H5RuC3N4O3, ML-estimated volume per atom: 11.13 Å³ (RT)
Yb3Mn3FeGe2 (P-62m, no. 189) possesses an ML-estimated Poisson's ratio ν of 0.22.
Bi7O4.96S0.04F11 -> ML-estimated bandgap: 3.52 eV
Nd2Ir0.8Pt1.2O7's room-temperature ML-estimated band gap is 1.94 eV.
GaRu2C has an ML-estimated Debye temperature Θ_D of 456 K.
Sr4Sc2Nb2Cl2O11 has an ML-estimated formation enthalpy that is -3.3 eV atom⁻¹.
Lab notebook, p. 12: YbZn2Tl2, ML-estimated lattice thermal conductivity κ_L = 1.22 W/(m K)
Recall that the ML-estimated total thermal conductivity of CsNa2I3 is 1.13 W/(m K).
ML-estimated thermal conductivity (Dy3O12Tl5): 0.036 W/(cm K)
Sample: Mg4LuO(BO3)3. Known ML-estimated forbidden gap: 6.2 electron volts.
Here, Cd5Si3 has an ML-estimated heat of formation of 0.02 eV per atom.
Take the ML-estimated Debye temperature Θ_D of LiAl2S to be 460 K.